Surrogate-model predictions

Crystal & Method & Remark & Result \\
\hline
NiGe(101)/As$_2$Te$_3$(100) interface & estimated r²SCAN+rVV10 & this method failed a lab check: work of separation & work of separation per unit area 0.74 J/m^2 \\
In(101)/BeS(100) interface & estimated r²SCAN+rVV10 & this method failed a lab check: work of separation & work of separation per unit area 0.65 J/m^2 \\
film of Ir(111) on cubic perovskite-type KTaO$_3$(110) & estimated r²SCAN+rVV10 & this method failed a lab check: a work of adhesion's change between two substrates & interface separation energy 1.03 J/m^2 \\
ZrW$_2$(111)/SrMg$_2$Bi$_2$(0001) interface & estimated r²SCAN+rVV10 & this method failed a lab check: work of separation & work of separation per unit area 2.68 J/m^2 \\